These calculated values have been blurred a little, so none is exact.

With approximate r²SCAN+rVV10 with HSE06 band edges, the valence offset (film less substrate) for AlInAs2 (001) [zincblende (100)] covered by Pb2ZrTiO6 (110) [perovskite (100)] is -1.61 eV.
Estimated unrelaxed work of separation for largely disordered CdLa on amorphous ZrO2 (remark: a learned potential made the glass) (approximate r²SCAN): 3.77 J/m².
When P-3m1 Cs2PtC2(10-10) on F-43m GaAs(110) is treated with approximate r²SCAN+rVV10 with HSE06 band edges, the valence offset (film less substrate) is 1.47 eV.
For Al3In/a-HfSiO4 (remark: a learned potential made the glass), approximate r²SCAN gives the unrelaxed work of separation as about 1.0 J/m².
For a system consisting of the (Mg(C) + Sn(C)) complex in cubic diamond (carbon), the approximate HSE06 binding energy (positive if they attract) (Mg_C(-2) + Sn_C(0) → Mg_C–Sn_C(-2)) is 0.77 eV.
Within approximate r²SCAN+rVV10 with HSE06 band edges, the electron barrier from the lower sheet into the upper for 1L-WTeS/1L-MoTeSe comes to -0.3 eV.
The approximate HSE06 functional places the binding energy (positive if they attract) (F_O(+1) + O_i(-2) → F_O–O_i(-1)) for the (F(O) + O(i)) complex in ferroelectric orthorhombic hafnia (remark: F_O–O_i(-1) has rearranged away from the named sites) at 1.37 eV.
For a system consisting of a Σ27(115) grain boundary in Cu with substitutional S at the tight site, the approximate r²SCAN (VASP, on a learned potential's structure, cutoff ev: 450, mesh ang: 32) segregation energy per defect is about -0.9 eV.
For the hole barrier from the lower sheet into the upper for 1L-BN/1L-WTeSe (remark: this method failed a lab check: barrier for holes), the approximate r²SCAN+rVV10 with HSE06 band edges value is about 1.24 eV.
The approximate r²SCAN segregation energy (from the interior of Si) for Zn incorporated on Ge or Si sites at the boundary between the Ge layer and the underlying Si(001) (areal density 1.69 × 10¹⁴ cm⁻²) is -0.8 eV.
[approximate r²SCAN+rVV10 with HSE06 band edges] The conduction offset (film less substrate) for Fd-3m Si(100) on P63/mmc SrAgP(10-10) is -0.54 eV.
The approximate r²SCAN+rVV10 with HSE06 band edges value of the conduction offset (film less substrate) for Sr4P2O (001) covered by Ge2As2Te5 (0001) is -1.21 eV.
Within approximate HSE06, the binding energy (positive if they attract) (between neutral defects) for F on S's site next to Ti on Mo's site in 2H-MoS2 (P63/mmc) comes to about 1.3 eV.
